Wherever a method is named below, the value is a machine-learned estimate of what it would give, not a calculation or measurement. Some random noise has been added.

With exchange and correlation described by ML-predicted HSE06, the pair binding energy for bulk 2H-WS2 with a vacancy left by a missing W atom sitting right next to H substituting for S (remark: all defects neutral) is 1.40 eV.
In ML-predicted HSE06, the defect-pair binding energy (all species neutral, positive for attraction) associated with an extra Ta atom between lattice sites and substitutional Zr on the Cd site in adjacent positions in the CdTe (F-43m) lattice is 1.54 eV.
Method: ML-predicted HSE06; property: neutral-state binding energy; structure: the nearest-neighbour pair of a single W atom replacing Ti and F on the O sublattice in rutile TiO2; value: 2.5 eV.
Our ML-predicted HSE06 estimate of the pair dissociation energy (energy needed to split the neutral pair into isolated neutral defects) for the nearest-neighbour configuration of the O_As substitutional defect and the Zn interstitial in zinc-blende AlAs is 1.1 eV.
With ML-predicted HSE06, the neutral-pair binding energy for one Cr atom in an interstitial position paired with an extra Na atom between lattice sites at nearest-neighbour distance in cubic BN is 2.7 eV.
Going by ML-predicted HSE06, the binding energy for an interstitial H atom adjacent to Ta substituting for Be in wurtzite BeO (remark: all defects neutral) should be 1.8 eV.
Here the neutral-pair binding energy (positive when the pair is more stable than its separate neutral parts) for one O atom in an interstitial position adjacent to one Ti atom in place of a host Zn atom in ZnO (P63mc) is given by ML-predicted HSE06 as 3.0 eV.
If you need the binding energy for a defect pair in zinc-blende GaAs with one Ni atom in place of a host Ga atom next to O at an interstitial site (remark: all defects neutral), ML-predicted HSE06 gives about 0.9 eV.
For a system consisting of one F atom in place of a host O atom and one Au atom in place of a host Al atom side by side in α-Al2O3, the ML-predicted HSE06 neutral-pair binding energy is 6.18 eV.
Property: binding energy (cost of moving the two defects far apart, all species neutral); system: a single Co atom replacing Ga directly beside a vacancy on the Ga sublattice in wurtzite GaN; ML-predicted HSE06 value: about 1.15 eV.
In ML-predicted HSE06, the binding energy (neutral pair relative to its separate neutral parts, positive if bound) associated with the Si_S substitutional defect next to the O adatom in monolayer WS2 is 2.6 eV.
Question: For a single Mg atom replacing W next to Sc at an interstitial site in bulk 2H-WS2, what is the neutral complex binding energy in ML-predicted HSE06? Answer: about 2.2 eV.
Note on the first-neighbour pair formed by substitutional Pd on the Te site and Be substituting for Te in monolayer MoTe2: binding energy (separated minus paired, all defects neutral) with ML-predicted HSE06 is about 0.6 eV.
For the binding energy (cost of moving the two defects far apart, all species neutral) for substitutional B on the La site with Ga substituting for Al as its nearest neighbour in rhombohedral LaAlO3, the ML-predicted HSE06 value is about 0.6 eV.
